Machine-learning estimates for known or invented materials.

Calculations on the dysprosium yttrium zirconium antimonide Dy$_9$Y$_3$Zr$_4$Sb$_{16}$ in P$\bar{3}$m1 with ML-r²SCAN+rVV10 yield a B/G ratio of 1.6.
Calculations on Sr2Mn2OC2F2 in I4/mmm with ML-r²SCAN yield a transverse contraction ratio of 0.27.
Calculations on the titanium niobium bismuth carbide Ti$_2$Nb$_4$Bi$_3$C$_3$ in I4$_1$/amd with ML-r²SCAN yield an elastic modulus c$_{44}$ of 38 GPa.
With ML-r²SCAN, we obtain for the strontium magnesium chromium oxide SrMgCr$_2$O$_8$ in R$\bar{3}$ (at 300 K) a phonon frequency below which 50% of the heat is carried of 73 cm-1.